According to ML-r2SCAN+rVV10, InAsSe (Pnna) has a gap slope with pressure of -50 meV/GPa. At the ML-r2SCAN+U level, Ba2LaV3O9 (C2/m) shows a gap slope with pressure of -17 meV/GPa. According to ML-DFT (r2SCAN), Ca2LaNbO6 (R-3) has a gap slope with pressure of 10 meV/GPa. At the ML-r2SCAN+U level, NiSc2B4O10 (P21/c) shows a gap slope with pressure of 6 meV/GPa. At the ML-DFT (r2SCAN) level, Na3Sc(HPO4)(PO4)(OH) (C2/m) shows a gap slope with pressure of 44 meV/GPa. According to ML-DFT (r2SCAN), CaYBeZnAsS3 (P2/c) has a gap slope with pressure of -39 meV/GPa. According to ML-DFT (r2SCAN), Fr2GeF6 (Fm-3m) has a gap slope with pressure of 138 meV/GPa.